ML-r2SCAN+U predicts that Zn and P on each other's sites in ZnGeSbP6O20 (space group Iba2) (charge: 0) has an energy to exchange two nearby atoms of 2.37 eV.
ML-r2SCAN+rVV10 gives amorphous Y0.61Ba0.39O1.119N0.124 (remark: a learned potential made the glass) a density of 5.19 g/cm³.
ML-r2SCAN+rVV10 predicts that MgF2(100) (P42/mnm) with a TiAlN2(001) (P4/mmm) [rock salt (100)] overlayer (remark: this method failed a lab check) has a work of separation of 0.99 J/m².
ML-r2SCAN gives GaInZnSe4 (space group I-4, #82) a shear modulus of 22.8 GPa.